Estimated by a model fitted to DFT

formula  space group  case  theory  result
SiC  P63mc  As hopping via vacancies, 4H, on C's site, paired with a vacancy of C, charge +3  ML-predicted HSE06  migration enthalpy 5.91 eV
HfO2  Pca21  nearest-neighbour pair of an extra Co atom between lattice sites and C at a site normally held by O  surrogate HSE06  binding energy evaluated at the host's own trapped hole's level -3.1 eV